Estimated by a model fitted to DFT

Compound, Space group, Case, Functional, Result
baddeleyite-type hafnium(IV) oxide, -, defect pair of an interstitial copper atom and an interstitial copper atom, surrogate hybrid DFT (HSE06), "binding energy Eb (Cuᵢ⁻ + Cuᵢ⁻ ⇌ (Cuᵢ-Cuᵢ)²⁻, > 0 is attractive) 0.46 eV"
4H-SiC, P63mc, Si on C's site next to a vacancy of C, surrogate hybrid DFT (HSE06), "binding energy Eb (Si_C⁰ + V_C²⁻ ⇌ (Si_C-V_C)²⁻, > 0 is attractive) 1.37 eV"